Surrogate-model predictions:

| Formula | Symmetry | Theory | Remark | Result |
|---|---|---|---|---|
| K2HfI2Cl4 | P-1 | ML-r²SCAN+rVV10 | - | K0 14.2 GPa |
| AgBr12CrCs2InNp | No. 55 | ML-r²SCAN+U+rVV10 | - | hole effective mass 3.02 m0 |
| BiNb7O19 | No. 188 | ML-DFT (r2SCAN) | - | electron effective mass 3.5 m0 |
| F9GaIn2 | No. 150 | ML-DFT (r2SCAN) | - | static dielectric constant κ 5.76 |
| amorphous Si0.75Sc0.25O1.43N0.29 | - | ML-DFT (r2SCAN) | a learned potential made the glass | form. energy -2.72 eV atom⁻¹ |
| In0.3125Al0.25Ga0.4375P/GaP on GaAs(001) | - | ML-HSE06 + SOC | this method failed a lab check | VBO (first layer − the second layer) -0.27 eV |
| TeZr | No. 62 | ML-DFT (r2SCAN) | - | mean linear CTE at 300 K 10.2 ×10⁻⁶ K⁻¹ |
| amorphous HfO2–ZrO2–La2O3–Al2O3 (57.5 mol% HfO2, 27.6 mol% ZrO2, 10.3 mol% La2O3, 4.6 mol% Al2O3) | - | ML-DFT (r2SCAN) | a learned potential made the glass | ε(0) 20.7 |